Estimates from a network trained on simulations for known or invented materials (not calculations)

With an ML model of a dielectric-dependent hybrid + spin-orbit coupling, we obtain for the PbTiO$_{3}$/AgNbO$_{3}$ interface grown on LSAT(001) (remark: this method failed a lab check) a conduction band discontinuity ΔE$_{c}$ (positive if higher in AgNbO$_{3}$) of -0.54 eV.